| crystal | symmetry | system | theory | remark | result |
|---|---|---|---|---|---|
| Li4Al3Ge3O12Br | Pca21, No. 29 | O vacancy (V_{O}) | ML-HSE06 hybrid DFT | further charges may be stable | (+1/0) charge transition level above the VBM 1.97 eV |
| Sn3As4 | P-43m | - | ML-r2SCAN meta-GGA | - | m_e* 0.168 m_0 |
| (113) Mo2Si3 surface | Pmmn, No. 59 | - | ML-r2SCAN meta-GGA | - | work function 4.54 eV |
| Cs2SnCl6 | R3, No. 146 | - | ML-r2SCAN+rVV10 | - | predicted energy gap 3.25 eV |